Estimated by a model fitted to DFT

Task: estimate the estimated r2SCAN+rVV10 result for LaMg(100) covered by dititanium nitride (111).
Answer: work of interfacial separation 2.2 J/m²

Task: estimate the estimated r2SCAN+rVV10 result for Hf5Te4(110) covered by zirconium monogermanide (001).
Answer: work of interfacial separation 1.4 J/m²

Task: estimate the estimated r2SCAN+rVV10 result for P63/mmc Ti(0001) on P21/m PbTi3O7(100) (remark: this method failed a lab check: work of separation).
Answer: work of interfacial separation 3 J/m²

Q: What does estimated r2SCAN+rVV10 give for tin telluride (100) covered by LaGa2(0001) (remark: this method failed a lab check: work of separation)?
A: The work of interfacial separation is 1.7 J/m².

Q: What does estimated r2SCAN+rVV10 give for AuSn4(001) covered by tungsten disilicide (001)?
A: The work of interfacial separation is 1.5 J/m².

Task: estimate the estimated r2SCAN+rVV10 result for magnesium selenide (100) covered by titanium ditelluride (0001) (remark: this method failed a lab check: work of separation).
Answer: work of interfacial separation 0.3 J/m²

Q: What does estimated r2SCAN+rVV10 give for Ti6O(10-10) covered by Ag3Sn(100)?
A: The work of interfacial separation is 3.2 J/m².

Task: estimate the estimated r2SCAN+rVV10 result for beryllium(0001) covered by IrGe4(0001).
Answer: work of interfacial separation 2.5 J/m²

Task: estimate the estimated r2SCAN+rVV10 result for thallium chloride (100) covered by cesium bromide (100).
Answer: work of interfacial separation 0.3 J/m²

Task: estimate the estimated r2SCAN+rVV10 result for bcc tungsten(110) covered by Cu3Sn(100).
Answer: work of interfacial separation 3.8 J/m²

Q: What does estimated r2SCAN+rVV10 give for BaPdS2(110) covered by platinum(100) (remark: this method failed a lab check: work of separation)?
A: The work of interfacial separation is 1.7 J/m².

Q: What does estimated r2SCAN+rVV10 give for zinc silicon nitride (010) covered by GST124(0001)?
A: The work of interfacial separation is 0.4 J/m².

Task: estimate the estimated r2SCAN+rVV10 result for Ag2BaSnSe4(001) covered by platinum(111) (remark: this method failed a lab check: work of separation).
Answer: work of interfacial separation 1.8 J/m²

Q: What does estimated r2SCAN+rVV10 give for Co2MnSi(111) covered by tin(101)?
A: The work of interfacial separation is 3.2 J/m².

Q: What does estimated r2SCAN+rVV10 give for titanium(III) oxide (01-12) covered by Pd4Se(001)?
A: The work of interfacial separation is 2.5 J/m².

Q: What does estimated r2SCAN+rVV10 give for yttrium diboride (11-20) covered by tetragonal molybdenum dioxide (101)?
A: The work of interfacial separation is 2.7 J/m².